Estimates, from a fitted model

# ML-estimated Young's modulus [gigapascals]; ML-estimated polycrystalline bulk modulus [GPa]; ML-estimated formation enthalpy [eV/atom]; ML-estimated temperature of fusion [kelvin]; ML-estimated shear modulus G [GPa]
B28Au3 = 363, 209, -0.02, 1878, 150
barium lutetium copper oxide Ba2LuCu3O7 = 157, 111, -2.1, 1622, 62
La0.59Ho2.41NbO7 = 194, 139, -3.6, 2296, 77
cobalt zinc boride Co2ZnB2 = 271, 186, -0.27, 1451, 110
zirconium iron chromium oxide Zr0.885Fe0.0168Cr0.0952O0.0018 = 90, 91, -0.06, 1536, 34
TiGa2 = 177, 108, -0.44, 1449, 70
Ti0.48Nb0.52C = 504, 273, -0.9, 3366, 210
Sc1.44Yb0.56Si2O7 (C2/m) = 207, 164, -3.5, 2125, 73
Zr0.5Hf0.5C0.99 = 417, 230, -1.1, 3770, 180
Mn3In (Pm-3n) = 116, 73, -0.03, 1329, 44
hafnium tantalum carbide Hf0.54Ta0.46C0.94 = 502, 289, -1.0, 3988, 210
Ti0.99Ni2Sn2.01 intermetallic (P4_2/mnm) = 148, 132, -0.40, 1387, 54
Ba2CrO3 = 100, 80, -2.7, 1883, 39
Si0.96Ga0.04Pt = 192, 198, -0.61, 1423, 72
MnCo6Si3H6O19 = 130, 107, -1.8, 1184, 51
BrNi4Ge3 = 106, 98, -0.37, 1146, 39
CaGd3 intermetallic = 38.1, 26.2, -0.04, 1252, 16
Mn3CoSi0.27Ge0.73 = 213, 133, -0.21, 1441, 80
scandium rhodium antimonide ScRh4Sb12 = 129, 99, -0.42, 1271, 50